Output of a DFT surrogate for known or invented materials (not first-principles results).

When a-Hf₁₇.₆Al₁₆.₇Zr₈.₆O₁₆.₆N₄₀.₆ is calculated with ML-r²SCAN+rVV10 (remark: a learned potential made the glass), the formation energy is -2.1 eV/atom.
We ran ML-r²SCAN+rVV10 on a-Ti₁₈.₁Nb₁₃.₁O₆₈.₈ (remark: a learned potential made the glass) and found that its formation energy is -3.1 eV/atom.